Rough figures, taken from calculations and perturbed at random

zinc-blende GaAs, Te-on-As substitution in the first coordination shell of a single S atom replacing As by approximate HSE06 → Fermi-level-dependent binding energy at the valence band's top 0.09 eV